Estimates for ideal, clean interfaces

surrogate r2SCAN+rVV10 predicts that Fd-3m MgSc2S4(100) on C2221 Y3TaO7(010) has a W$_{sep}$ of 1.9 J m-2. surrogate r2SCAN+rVV10 gives Nb$_{2}$C (201) on ZnSiN$_{2}$ (100) (remark: this method failed a lab check: work of separation) a W$_{sep}$ of 2.9 J m-2.